ML estimates

La₂Sn₂Si(100) surface (#71) / ML-GGA-PBEsol / work function 3.54 eV